Estimates from a network trained on simulations for possibly hypothetical materials (not simulated directly):

* Imm2 Cu2GeTe3(101) on P-3m1 Ge2As2Te5(0001): ML-r2SCAN+rVV10 with HSE06 band edges (remark: this method failed a lab check) Schottky barrier height for electrons 0.13 eV
* La (0001) (P6_3/mmc) on top of B (10-11) (R-3m): ML-r2SCAN+rVV10 with HSE06 band edges (remark: this method failed a lab check) Schottky barrier height for electrons 1.27 eV
* Pd2Si (10-10) (P-62m) on top of SnS2 (0001) (P-3m1): ML-r2SCAN+rVV10 with HSE06 band edges (remark: this method failed a lab check) Schottky barrier height for electrons 0.43 eV
* As (0001) (R-3m) on top of RbMnF3 (110) (Pm-3m): ML-r2SCAN+rVV10 with HSE06 band edges (remark: this method failed a lab check) Schottky barrier height for electrons 2.80 eV
* Pm-3m TmTl(110) on Pca21 ZrO2(210): ML-r2SCAN+rVV10 with HSE06 band edges (remark: this method failed a lab check; 4f levels left out) Schottky barrier height for electrons 0.83 eV
* Nb (110) (Im-3m) on top of ThSiO4 (110) (I4_1/amd): ML-r2SCAN+rVV10 with HSE06 band edges (remark: this method failed a lab check) Schottky barrier height for electrons 1.84 eV
* Ni2Si (100) (Pnma) on top of BeO (10-10) (P6_3mc): ML-r2SCAN+rVV10 with HSE06 band edges (remark: this method failed a lab check) Schottky barrier height for electrons 5.05 eV
* P4/mmm BaNb4O6(001) on Pm-3m BaZrO3(100): ML-r2SCAN+rVV10 with HSE06 band edges (remark: this method failed a lab check) Schottky barrier height for electrons 1.06 eV
* Ni3Sn4 (001) (C2/m) on top of KYS2 (0001) (R-3m): ML-r2SCAN+rVV10 with HSE06 band edges (remark: this method failed a lab check) Schottky barrier height for electrons 2.87 eV
* CuSe2 (001) (Pnnm) on top of GaTe (20-1) (C2/m): ML-r2SCAN+rVV10 with HSE06 band edges (remark: this method failed a lab check) Schottky barrier height for electrons 1.36 eV
* BaPd (010) (Cmcm) on top of HfO2 (100) (P4_2/nmc), fit 4: ML-r2SCAN+rVV10 with HSE06 band edges (remark: this method failed a lab check) Schottky barrier height for electrons 1.82 eV
* Fm-3m Ag(110) on Cmcm BaZnOS(011), fit 3: ML-r2SCAN+rVV10 with HSE06 band edges (remark: this method failed a lab check) Schottky barrier height for electrons 1.70 eV
* ScPt (110) (Pm-3m) on top of ZrO2 (100) (Pca2_1): ML-r2SCAN+rVV10 with HSE06 band edges (remark: this method failed a lab check) Schottky barrier height for electrons 1.11 eV
* TiW (100) (Fd-3m) [bcc (100)] on top of MgSiAs2 (110) (I-42d): ML-r2SCAN+rVV10 with HSE06 band edges (remark: this method failed a lab check) Schottky barrier height for electrons 0.72 eV
* HfSi2 (010) (Cmcm) on top of CdZnTe2 (100) (P-4m2) [zincblende (110)]: ML-r2SCAN+rVV10 with HSE06 band edges (remark: this method failed a lab check) Schottky barrier height for electrons 0.60 eV
* P4/mmm TiAl(101) on P-3m1 SrZn2As2(0001): ML-r2SCAN+rVV10 with HSE06 band edges (remark: this method failed a lab check) Schottky barrier height for electrons 0.50 eV
* SrAg5 (0001) (P6/mmm) on top of ZrGeO4 (103) (I4_1/a), fit 3: ML-r2SCAN+rVV10 with HSE06 band edges (remark: this method failed a lab check) Schottky barrier height for electrons 2.36 eV
* ZrTe (11-20) (P-6m2) on top of C (111) (Fd-3m), fit 3: ML-r2SCAN+rVV10 with HSE06 band edges (remark: this method failed a lab check) Schottky barrier height for electrons 4.02 eV
* Fd-3m YNi2(110) on F-43m BeTe(110): ML-r2SCAN+rVV10 with HSE06 band edges (remark: this method failed a lab check) Schottky barrier height for electrons 1.31 eV
* Fd-3m ZrMo2(110) on F-43m YNiBi(110): ML-r2SCAN+rVV10 with HSE06 band edges (remark: this method failed a lab check) Schottky barrier height for electrons 0.22 eV
* Ir3Si (101) (I4/mcm) on top of Lu2Si2O7 (110) (C2/m): ML-r2SCAN+rVV10 with HSE06 band edges (remark: this method failed a lab check) Schottky barrier height for electrons 2.80 eV
* Fm-3m Al(111) on F-43m AlP(110): ML-r2SCAN+rVV10 with HSE06 band edges (remark: this method failed a lab check) Schottky barrier height for electrons 0.68 eV
* Ta2C (0001) (P-3m1) on top of Na2S5 (011) (Pnma), fit 3: ML-r2SCAN+rVV10 with HSE06 band edges (remark: this method failed a lab check) Schottky barrier height for electrons 1.98 eV
* RuO2 (100) (P4_2/mnm) on top of TlF (100) (Pbcm): ML-r2SCAN+rVV10 with HSE06 band edges (remark: this method failed a lab check) Schottky barrier height for electrons 2.56 eV
* SrTl (110) (Pm-3m) on top of Sr2GeSe4 (010) (Ama2), fit 2: ML-r2SCAN+rVV10 with HSE06 band edges (remark: this method failed a lab check) Schottky barrier height for electrons 0.39 eV
* Ni (111) (Fm-3m) on top of MoS2 (0001) (P6_3/mmc): ML-r2SCAN+rVV10 with HSE06 band edges (remark: this method failed a lab check) Schottky barrier height for electrons 0.64 eV
* Al (111) (Fm-3m) on top of Y2Ti2O7 (110) (Fd-3m), fit 2: ML-r2SCAN+rVV10 with HSE06 band edges (remark: this method failed a lab check) Schottky barrier height for electrons 0.47 eV
* WSi2 (101) (I4/mmm) on top of InS (010) (Pnnm), fit 4: ML-r2SCAN+rVV10 with HSE06 band edges (remark: this method failed a lab check) Schottky barrier height for electrons 0.68 eV
* P42/mnm RuO2(100) on P-3m1 SrMg2Sb2(10-11): ML-r2SCAN+rVV10 with HSE06 band edges (remark: this method failed a lab check) Schottky barrier height for electrons 1.21 eV
* RuAl (110) (Pm-3m) on top of InGaSb2 (100) (P-4m2) [zincblende (110)]: ML-r2SCAN+rVV10 with HSE06 band edges (remark: this method failed a lab check) Schottky barrier height for electrons -0.16 eV
* CuAu (001) (P4/mmm) on top of ZrO2 (001) (P4_2/nmc): ML-r2SCAN+rVV10 with HSE06 band edges (remark: this method failed a lab check) Schottky barrier height for electrons 0.99 eV
* NbN (10-10) (P-6m2) on top of SnF4 (001) (I4/mmm): ML-r2SCAN+rVV10 with HSE06 band edges (remark: this method failed a lab check) Schottky barrier height for electrons 0.29 eV